Crystal & Space group & Method & Remark & Result \\
\hline
amorphous S75Ca25 oxide & - & ML-r²SCAN+rVV10 & a learned potential made the glass & mass density ρ$_m$ 2.95 g cm⁻³ \\
amorphous Mg$_{0.52}$Si$_{0.4}$Al$_{0.08}$O$_{1.44}$ & - & ML-DFT (r2SCAN) & a learned potential made the glass & predicted E$_g$ including tail states 4.19 eV \\
LiI (100)/SiS$_2$ (010) stack & - & ML-r²SCAN+rVV10 with HSE06 band edges & - & band offset VBM(film) − VBM(substrate) 1.00 eV \\
NaScGe2S6 & Pmn21 & ML-r²SCAN+rVV10 & - & predicted E$_{gap}$ 2.33 eV \\
Cu2ZnTi2Ta2O12 & P1 & ML-r²SCAN+U & - & hole eff. mass 6.1 mₑ \\
SnO$_2$ (101) (rutile structure) with a Cu (111) overlayer & - & ML-r²SCAN+rVV10 & this method failed a lab check & work of separation (WoS) 1.75 J m-2 \\
LaAg2BiO2S2 & P4mm & ML-hybrid DFT (HSE06) & - & ion-clamped dielectric constant 7.18 \\
BaTe$_3$ (100)/CuInS$_2$ (110) stack & - & ML-r²SCAN+rVV10 with HSE06 band edges & - & band offset VBM(film) − VBM(substrate) -0.22 eV \\
Nb$_3$Os/GaAs (110) Schottky contact & - & ML-DFT (r2SCAN) & - & interface energy per unit area 0.87 J m-2 \\
monolayer WSi2N4 on IrO2(110) & - & ML-r²SCAN+rVV10 with HSE06 band edges & this method failed a lab check & n-type Schottky barrier 2.16 eV \\
TiAlZn$_2$Pd$_5$ & I4/mmm & ML-DFT (r2SCAN) & - & plasma frequency 4.11 eV \\
BiOCl monolayer on a VTe$_2$ electrode & - & ML-r²SCAN+rVV10 with HSE06 band edges & this method failed a lab check & n-type Schottky barrier 0.18 eV \\